Within ML-r2SCAN+rVV10, trigonal GeAsTe3 [#162] (remark: without LO-TO splitting) is found to have a highest phonon wavenumber at q = 0 (without LO–TO splitting) of 307 1/cm.
Within ML-r2SCAN+rVV10, orthorhombic CsTmZnSe3 [#63] (remark: without LO-TO splitting) is found to have a highest phonon wavenumber at q = 0 (without LO–TO splitting) of 233 1/cm.
monoclinic Ag2In2Se3S [#5] was studied in ML-r2SCAN+rVV10 (remark: without LO-TO splitting), where its highest phonon wavenumber at q = 0 (without LO–TO splitting) equals 307 1/cm.
Within ML-r2SCAN, orthorhombic Sr3SiP4 [#62] (remark: without LO-TO splitting) is found to have a highest phonon wavenumber at q = 0 (without LO–TO splitting) of 509 1/cm.
triclinic K12Hf3SnPb3S8O12 [#1] was studied in ML-r2SCAN (remark: without LO-TO splitting), where its highest phonon wavenumber at q = 0 (without LO–TO splitting) equals 743 1/cm.
Within ML-r2SCAN+U, rhombohedral Cu2FeSc3O7 [#160] (remark: without LO-TO splitting) is found to have a highest phonon wavenumber at q = 0 (without LO–TO splitting) of 715 1/cm.
Within ML-r2SCAN, tetragonal zinc silicon diphosphide [#115] (remark: without LO-TO splitting) is found to have a highest phonon wavenumber at q = 0 (without LO–TO splitting) of 494 1/cm.
monoclinic NH4Ni(HCO2)Br2 [#15] was studied in ML-r2SCAN+U+rVV10 (remark: without LO-TO splitting), where its highest phonon wavenumber at q = 0 (without LO–TO splitting) equals 3540 1/cm.
tetragonal La2Sc5Bi3Se6 [#129] was studied in ML-r2SCAN (remark: without LO-TO splitting), where its highest phonon wavenumber at q = 0 (without LO–TO splitting) equals 266 1/cm.
tetragonal tribarium tungstate [#88] was studied in ML-r2SCAN+U (remark: without LO-TO splitting), where its highest phonon wavenumber at q = 0 (without LO–TO splitting) equals 804 1/cm.
Within ML-r2SCANh, trigonal Rb2Ti(PO4)2 [#147] (remark: without LO-TO splitting) is found to have a highest phonon wavenumber at q = 0 (without LO–TO splitting) of 1215 1/cm.
Within ML-r2SCANh, tetragonal NaZn2AlTe4 [#82] (remark: without LO-TO splitting) is found to have a highest phonon wavenumber at q = 0 (without LO–TO splitting) of 305 1/cm.
Within ML-r2SCAN+rVV10, rhombohedral Ca2La6Y3In9SnS24 [#166] (remark: without LO-TO splitting) is found to have a highest phonon wavenumber at q = 0 (without LO–TO splitting) of 314 1/cm.
Within ML-r2SCAN+U, BaSr2CoO5 [I4/mcm] (remark: without LO-TO splitting) is found to have a highest phonon wavenumber at q = 0 (without LO–TO splitting) of 721 1/cm.
Zn5Mn4O9 [Cmc21] was studied in ML-PBEsol+U (remark: without LO-TO splitting), where its highest phonon wavenumber at q = 0 (without LO–TO splitting) equals 561 1/cm.
Ag6Mo2O9 [R-3m] was studied in ML-r2SCAN+U (remark: without LO-TO splitting), where its highest phonon wavenumber at q = 0 (without LO–TO splitting) equals 852 1/cm.